Calculated results with some random noise added

Q: What does approximate HSE06 hybrid DFT give for Be on Ga's site next to C on As's site in zinc-blende GaAs [F-43m]?
A: The binding energy (positive if they attract) (Fermi level at the conduction band's bottom) is -0.75 eV.

Q: What does approximate HSE06 hybrid DFT give for Mg on Hf's site next to Sr on Hf's site in monoclinic HfO2 [P21/c] (remark: the host may rearrange around Mg_Hf–Sr_Hf(+1); a lower state of Mg_Hf–Sr_Hf(+1) may be missing; the host may rearrange around Mg_Hf(+1); the host may rearrange around Sr_Hf(0))?
A: The binding energy (positive if they attract) (Mg_Hf(+1) + Sr_Hf(0) → Mg_Hf–Sr_Hf(+1)) is 1.2 eV.